Predictions of a model fitted to DFT (not simulated directly).

Within ML-r²SCAN+rVV10 with HSE06 band edges, P6/mmm TaB2(10-11) on P21/c As2Se3(010) (remark: this method failed a lab check) is found to have a φBn of 1.05 eV.
a largely disordered CuNb/a-Al2O3 gate stack, with 2 interfacial O atoms per nm² was studied in ML-r2SCAN (remark: a learned potential made the glass), where its unrelaxed Wad equals 2.83 J/m^2.